Surrogate-model predictions for possibly hypothetical materials (not simulated directly):

Pb2MnInS5 in Cmc2_1, orthorhombic; ML-r²SCAN+rVV10; mean-field estimate of the ordering temperature 152 K
Zn2ScSbO6 in R3, rhombohedral; ML-r²SCAN; vibrational free energy at 100 K 64 meV/atom
LiTaTeO6 in R3; ML-r²SCAN + spin-orbit coupling; spin splitting of the conduction band 1 meV
Sr2CrPt3Bi4 in P-4m2, tetragonal; ML-r²SCAN; elastic constant C13 67 GPa
Tb3ONS2 in C2/m, monoclinic, As at the O position; ML-DD-RSH-CAM (remark: further charges may be stable; 4f levels left out); (+/0) CTL below the CBM 1.8 eV
SrZn3Ga2Te2Se6 in Ama2, orthorhombic; ML-r²SCAN+rVV10; hole effective mass along [001] 1.2 m_e
amorphous Au77Si23 oxide; ML-r²SCAN+rVV10 (remark: a learned potential made the glass); average coordination number of the cations 4.6
kagome CoSn(10-10)/orthorhombic LaRh(001) junction; ML-r²SCAN+rVV10; smallest cross-interface atomic separation 2.4 Å
As2SbSe4 in C2/m, monoclinic; ML-r²SCAN+rVV10; imaginary part of the dielectric constant due to interband transitions at 1.5 eV 16
Ti2Nb2MoBr14Cl2 in P-1; ML-r²SCAN+rVV10; energy gain of the FM state over the most stable alternative spin configuration -6 meV per magnetic atom
amorphous La86Si14 oxynitride with 23% N; ML-r²SCAN+rVV10 (remark: a learned potential made the glass); average coordination number of the cations 5.9
NaAl2PN4 in Ibam, orthorhombic; ML-r²SCAN + spin-orbit coupling; spin splitting of the valence band 0.0 meV
Cr2GeP in P2_1/c, monoclinic; ML-r²SCAN; largest magnetic moment from the spin density integrated over an atomic sphere 2.4 μ_B
TiGa2Ge in P4/mmm, tetragonal; ML-r²SCAN; reflectivity for light of wavelength 550 nm 59 %
Rh2CuAl in P4/mmm, tetragonal; ML-r²SCAN; density 10 g/cc
non-crystalline As28Sb15Te57; ML-r²SCAN+rVV10 (remark: a learned potential made the glass); average coordination number 3
TaO2Br in Cmcm, orthorhombic; ML-HSE; predicted E_g^dir (with SOC) 2.8 eV
CrFeGa2 in I-4m2; ML-r²SCAN; saturation magnetisation μ_0M_s 0.37 T
Sr6N3H2Br in P-3m1, trigonal; ML-r²SCAN; electron DOS effective mass 2.1 m_e
Sc2I5 in P21/m; ML-r²SCAN+U; magnetic moment 0.00 Bohr magnetons per atom
non-crystalline (Ta2O5)0.6(WO3)0.4; ML-r²SCAN with HSE06's shift (remark: a learned potential made the glass; this method failed a lab check); real part of the refractive index at 633 nm 2.05
CrPO4 in Imma, orthorhombic; ML-r²SCAN+U and HSE06; ionic permittivity 3.4
PdNiIrSi in P-6m2, hexagonal; ML-r²SCAN; density of electronic states at ε_F 0.62 per eV per atom
C6H15Br3O9 in P2_1, monoclinic; ML-r²SCAN + spin-orbit coupling; spin splitting of the valence band 9.5 meV